Surrogate-model predictions

1. monoclinic HfO2 (P21/c, #14), Cd substitutional on Hf adjacent to a Nb substitutional on Hf (Cd_Hf–Nb_Hf): surrogate HSE (remark: shallow levels aren't counted) transition level above valence band (-2/-3) 5 eV
2. HfSiO4 (I41/amd, #141), Zr substitutional on Si adjacent to a H interstitial defect (Zr_Si–H_i): surrogate HSE (remark: shallow levels aren't counted) transition level above valence band (+1/-1) 4.54 eV
3. Cu2O (Pn-3m, #224), Te substitutional on O adjacent to a Te substitutional on O (Te_O–Te_O): ML-predicted HSE (remark: shallow levels aren't counted) transition level above valence band (+2/+1) 0.43 eV
4. α-quartz GeO2, Fe interstitial migration, q = 0: ML-estimated r²SCAN migration barrier 0.47 eV